Machine-learning estimates, not calculations

Zr2InN (0001) with an YPt3 (111) overlayer / surrogate r2SCAN+rVV10 / interface separation energy 4.33 J m-2
V2C (111) with an IrO2 (100) overlayer / surrogate r2SCAN+rVV10 / interface separation energy 5.23 J m-2
Fm-3m Cu(111) on R-3m NaInS2(10-11) / surrogate r2SCAN+rVV10 (remark: this method failed a lab check: work of separation) / interface separation energy 0.97 J m-2
YSi (010) with a DyH2 (111) overlayer / surrogate r2SCAN+rVV10 / interface separation energy 1.37 J m-2
Fm-3m PbSe(100) on Fdd2 Sr3As4(010) / surrogate r2SCAN+rVV10 / interface separation energy 0.7 J m-2
Fm-3m Al(110) on P63/mmc Co(10-10) / surrogate r2SCAN+rVV10 / interface separation energy 4.18 J m-2
As2Te3 (100) with a TbHg (100) overlayer / surrogate r2SCAN+rVV10 (remark: this method failed a lab check: work of separation) / interface separation energy 2.79 J m-2
Mo2GaC (0001) with a LaRh2 (111) overlayer / surrogate r2SCAN+rVV10 / interface separation energy 3.29 J m-2
RuTe2 (100) with a CuSe2 (101) overlayer / surrogate r2SCAN+rVV10 (remark: this method failed a lab check: work of separation) / interface separation energy 1.14 J m-2
tetragonal ZrO2 (001) with a Cd (0001) overlayer / surrogate r2SCAN+rVV10 (remark: this method failed a lab check: work of separation) / interface separation energy 0.55 J m-2
Ru2B3 (10-12) with a SmRh (110) overlayer / surrogate r2SCAN+rVV10 / interface separation energy 3.67 J m-2
Cmcm Sr3Sn2O7(100) on I4mm BaSrTi2O6(110) [perovskite (100)] / surrogate r2SCAN+rVV10 / interface separation energy 2.98 J m-2
Cu3NbSe4 (110) with a ScPt3 (110) overlayer / surrogate r2SCAN+rVV10 (remark: this method failed a lab check: work of separation) / interface separation energy 2.21 J m-2
Pm-3m LuMg(100) on P63/mmc AuSn(0001) / surrogate r2SCAN+rVV10 / interface separation energy 3.78 J m-2
TiN(001) on ScN(001) (rock salt structure) / surrogate r2SCAN+rVV10 (remark: this method failed its lab check) / work of interfacial separation per unit area 0.86 J m-2
B13C2 (01-15) with an Ir (111) overlayer / surrogate r2SCAN+rVV10 / interface separation energy 4.53 J m-2
Ti2N (111) with a PtGe (101) overlayer / surrogate r2SCAN+rVV10 / interface separation energy 3.73 J m-2
Al (111) bonded to Mo2C (110) / surrogate r2SCAN+rVV10 (remark: this method has passed no lab check, and failed one on pairs that react) / work of interfacial separation per unit area 3.78 J m-2
I41/amd Sn(110) on P-3m1 CaMg2Sb2(0001) / surrogate r2SCAN+rVV10 (remark: this method failed a lab check: work of separation) / interface separation energy 0.7 J m-2
AlP (110) with a Sr2GeSe4 (100) overlayer / surrogate r2SCAN+rVV10 / interface separation energy 0.61 J m-2
KI (100) with a LaCd (100) overlayer / surrogate r2SCAN+rVV10 (remark: this method failed a lab check: work of separation) / interface separation energy 0.37 J m-2
Ta3N5 (001) with a Cu (110) overlayer / surrogate r2SCAN+rVV10 (remark: this method failed a lab check: work of separation) / interface separation energy 2.32 J m-2
Pbcn W2C(010) on Pm-3m SrZrO3(110) / surrogate r2SCAN+rVV10 (remark: this method failed a lab check: work of separation) / interface separation energy 2.31 J m-2
W (110) bonded to WSi-terminated W5Si3 (110) / surrogate r2SCAN+rVV10 (remark: this method has passed no lab check, and failed one on pairs that react) / work of interfacial separation per unit area 5.11 J m-2